(1 0 0) Sr3P4 surface (Fdd2), from the bulk band edges
functional: ML-HSE06
electron affinity (EA): 2.63 eV